Estimated by a model fitted to DFT

compound, functional, remark, ideal work of separation [J/m^2]
Pm-3m ScRh3(111) on Cmce P(010), estimated r2SCAN+rVV10, this method failed a lab check: work of separation, 2.71
cubic HoMg(100)/cubic La2Zr2O7(110), estimated r2SCAN+rVV10, this method failed a lab check: work of separation, 1.33
cubic Co2MnGe(110)/cubic VH2(110), estimated r2SCAN+rVV10, -, 3.59
cubic NdPt2(110)/hexagonal HfB2(10-11), estimated r2SCAN+rVV10, -, 3.41
P-31c Ti3O(10-11) on I4/mmm Sr2ZnN2(110), estimated r2SCAN+rVV10, this method failed a lab check: work of separation, 2.52
rhombohedral CaCN2(11-20)/hexagonal MoTe2(0001), estimated r2SCAN+rVV10, -, 0.35
Cu3Au(111) in contact with SnO2(100), estimated r2SCAN+rVV10, this method failed a lab check: a work of adhesion's change between two substrates, 1.27
cubic ThTe(110)/cubic Th3Sb4(110), estimated r2SCAN+rVV10, this method failed a lab check: work of separation, 1.36